Formula & Space group & Method & Highest spin moment in any atom-centred sphere [μB] \\
\hline
hexagonal La-Ni-Cu compound LaNi$_2$Cu$_3$ & P6/mmm & ML-DFT (r2SCAN) & 0.3 \\
trigonal Ba$_2$MnCoO$_2$Te$_2$ & P3m1 & ML-r2SCAN+rVV10 & 3.7 \\